# Estimates from a network trained on simulations for materials that may not exist (not simulated directly)

ML-r²SCAN+U shifted to the HSE06 gap predicts that Al3InHg3AuF12 [C2/c] has a νd of 6.6. ML-r²SCAN+U shifted to the HSE06 gap gives As₂CaCoO₈ [R3̄] a νd of 8.7. ML-r²SCAN+rVV10 shifted to the HSE06 gap gives Br₉Rb₃Sb₂ [P3̄c1] a νd of 6.19. ML-r²SCAN shifted to the HSE06 gap predicts that RbScW2O8 [P-3m1] has a νd of 36.8. ML-r²SCAN shifted to the HSE06 gap gives Cu₂F₅Na [I4₁md] a νd of 35.5. ML-r²SCAN+rVV10 shifted to the HSE06 gap gives MoO₂Rb₂S₂ [C2/c] a νd of 9.7. ML-r²SCAN shifted to the HSE06 gap gives InLaMoO₆ [P312] a νd of 16.1. ML-r²SCAN shifted to the HSE06 gap predicts that AgBe₂F₆Rb [C2/c] has a νd of 92. ML-r²SCAN+rVV10 shifted to the HSE06 gap predicts that Ba₂Ge₁₅H₉I₇O₁₈ [P3̄m1] has a νd of 15.3. ML-r²SCAN shifted to the HSE06 gap predicts that Cs₂F₄Mg [I4/mmm] has a νd of 87. ML-r²SCAN+rVV10 shifted to the HSE06 gap predicts that C₄H₈SiO₈ [P2₁/c] has a νd of 70. ML-r²SCAN shifted to the HSE06 gap gives AlCaF₆Na [P3̄1c] a νd of 121.